Surrogate-model predictions for real and hypothetical materials (not calculations)

Within ML-r2SCAN, a CoSr/amorphous SiO₂ gate stack (remark: a learned potential made the glass) is found to have a work of separation with slabs frozen at the interface geometry of 2.23 J/m².
a Mg₃Nb/amorphous HfSiO₄ gate stack was studied in ML-r2SCAN (remark: a learned potential made the glass), where its work of separation with slabs frozen at the interface geometry equals 1.34 J/m².
Within ML-r2SCAN, a crystalline IrNi/amorphous Al₂O₃ gate stack (remark: a learned potential made the glass) is found to have a work of separation with slabs frozen at the interface geometry of 1.35 J/m².
Within ML-r2SCAN, a Nb₃Al/amorphous SiO₂ gate stack (remark: a learned potential made the glass) is found to have a work of separation with slabs frozen at the interface geometry of 1.45 J/m².
Within ML-r2SCAN, Hf on amorphous SiO2 (remark: a learned potential made the glass) is found to have a work of separation with slabs frozen at the interface geometry of 3.22 J/m².
a crystalline WSnTi₂/amorphous HfO₂ gate stack, with 2 O/nm² at the interface was studied in ML-r2SCAN (remark: a learned potential made the glass), where its work of separation with slabs frozen at the interface geometry equals 3.31 J/m².
Within ML-r2SCAN, a BaNb/amorphous SiO₂ gate stack (remark: a learned potential made the glass) is found to have a work of separation with slabs frozen at the interface geometry of 2.49 J/m².
Within ML-r2SCAN, a crystalline YTiN₂/amorphous ZrO₂ gate stack (remark: a learned potential made the glass) is found to have a work of separation with slabs frozen at the interface geometry of 2.52 J/m².
Within ML-r2SCAN, crystalline Zr3ScC4 on amorphous Al2O3 (remark: a learned potential made the glass) is found to have a work of separation with slabs frozen at the interface geometry of 3.51 J/m².
a crystalline TlZrC₂/amorphous Al₂O₃ gate stack, with 4.5 O/nm² at the interface was studied in ML-r2SCAN (remark: a learned potential made the glass), where its work of separation with slabs frozen at the interface geometry equals 2.30 J/m².
a Mg₃Fe/amorphous HfO₂ gate stack was studied in ML-r2SCAN (remark: a learned potential made the glass), where its work of separation with slabs frozen at the interface geometry equals 1.80 J/m².
Within ML-r2SCAN, an Al₃Mn/amorphous ZrO₂ gate stack (remark: a learned potential made the glass) is found to have a work of separation with slabs frozen at the interface geometry of 1.82 J/m².
Within ML-r2SCAN, a crystalline NbZrC₂/amorphous Al₂O₃ gate stack (remark: a learned potential made the glass) is found to have a work of separation with slabs frozen at the interface geometry of 1.32 J/m².
Hf3Ag on amorphous SiO2 was studied in ML-r2SCAN (remark: a learned potential made the glass), where its work of separation with slabs frozen at the interface geometry equals 1.94 J/m².
Within ML-r2SCAN, a crystalline Hf₃ScN₄/amorphous HfO₂ gate stack, with 4.5 O/nm² at the interface (remark: a learned potential made the glass) is found to have a work of separation with slabs frozen at the interface geometry of 5.35 J/m².
a crystalline Tc₃Al/amorphous ZrO₂ gate stack, with 4.5 O/nm² at the interface was studied in ML-r2SCAN (remark: a learned potential made the glass), where its work of separation with slabs frozen at the interface geometry equals 2.62 J/m².
a Ta₃Nb/amorphous SiO₂ gate stack was studied in ML-r2SCAN (remark: a learned potential made the glass), where its work of separation with slabs frozen at the interface geometry equals 2.57 J/m².
a largely disordered Mo₃Ca/amorphous HfO₂ gate stack was studied in ML-r2SCAN (remark: a learned potential made the glass), where its work of separation with slabs frozen at the interface geometry equals 3.53 J/m².
Within ML-r2SCAN, a Bi/amorphous ZrO₂ gate stack (remark: a learned potential made the glass) is found to have a work of separation with slabs frozen at the interface geometry of 0.17 J/m².
Within ML-r2SCAN, largely disordered MoRe on amorphous ZrO2 (remark: a learned potential made the glass) is found to have a work of separation with slabs frozen at the interface geometry of 3.14 J/m².
Within ML-r2SCAN, a largely disordered NbTl/amorphous ZrO₂ gate stack (remark: a learned potential made the glass) is found to have a work of separation with slabs frozen at the interface geometry of 1.24 J/m².
a crystalline IrPtC₂/amorphous HfO₂ gate stack was studied in ML-r2SCAN (remark: a learned potential made the glass), where its work of separation with slabs frozen at the interface geometry equals 1.89 J/m².
Within ML-r2SCAN, a crystalline AuMo/amorphous Al₂O₃ gate stack, with 7 O/nm² at the interface (remark: a learned potential made the glass) is found to have a work of separation with slabs frozen at the interface geometry of 2.06 J/m².
Ir3Cd on amorphous HfO2 with 2 O/nm² between them was studied in ML-r2SCAN (remark: a learned potential made the glass), where its work of separation with slabs frozen at the interface geometry equals 2.15 J/m².
Within ML-r2SCAN, largely disordered AlY on amorphous Al2O3 (remark: a learned potential made the glass) is found to have a work of separation with slabs frozen at the interface geometry of 3.24 J/m².
a crystalline TaPdN₂/amorphous ZrO₂ gate stack was studied in ML-r2SCAN (remark: a learned potential made the glass), where its work of separation with slabs frozen at the interface geometry equals 2.12 J/m².
Within ML-r2SCAN, PtPb on amorphous Al2O3 (remark: a learned potential made the glass) is found to have a work of separation with slabs frozen at the interface geometry of 0.27 J/m².
HfW on amorphous ZrO2 was studied in ML-r2SCAN (remark: a learned potential made the glass), where its work of separation with slabs frozen at the interface geometry equals 4.15 J/m².
Within ML-r2SCAN, a largely disordered IrSc/amorphous Al₂O₃ gate stack (remark: a learned potential made the glass) is found to have a work of separation with slabs frozen at the interface geometry of 4.22 J/m².
a largely disordered Lu₃Nb/amorphous Al₂O₃ gate stack was studied in ML-r2SCAN (remark: a learned potential made the glass), where its work of separation with slabs frozen at the interface geometry equals 4.71 J/m².
Ba3Mg on amorphous HfSiO4 was studied in ML-r2SCAN (remark: a learned potential made the glass), where its work of separation with slabs frozen at the interface geometry equals 2.55 J/m².
a largely disordered HfNi/amorphous ZrO₂ gate stack was studied in ML-r2SCAN (remark: a learned potential made the glass), where its work of separation with slabs frozen at the interface geometry equals 4.53 J/m².